## orthorhombic MoTi2Hf (Immm, #71)
ML-DFT (r2SCAN) results
Drude plasma energy ħΩ_p: 4.22 eV

## orthorhombic Ho2AcO9H9 (Pnma, #62), calculated at 300 K
ML-DFT (r2SCAN) results
lattice thermal conductivity κ_pure of isotopically pure material: 2.36 W/mK

## cubic ZnSe(100) on rhombohedral B(11-20)
ML-r2SCAN+rVV10 with HSE06 band edges results
ΔEv (ZnSe relative to B): -1.42 eV

## Cd3Cu on amorphous ZrO2 with 7 O/nm² between them
ML-DFT (r2SCAN) results
remark: a learned potential made the glass; this method failed a lab check
gate electrode EWF: 5.07 eV

## tetragonal Zn6Te5S(103) slab (P-421m, #113)
ML-r2SCAN+rVV10 results
E_vac − E_VBM: 5.55 eV

## SiB2As4O11 (C2)
ML-hybrid DFT (HSE06) results
estimated band gap: 5.76 eV

## Si-Al-La-O-N glass (cation ratio Si:Al:La = 77:16:7, N/(N+O) = 0.35)
ML-hybrid DFT (HSE06) results
remark: a learned potential made the glass
estimated Eg including tail states: 4.48 eV

## rhombohedral Ce6SN6O2 (R-3m, #166)
ML-DFT (r2SCAN) results
shear modulus μ: 65 GPa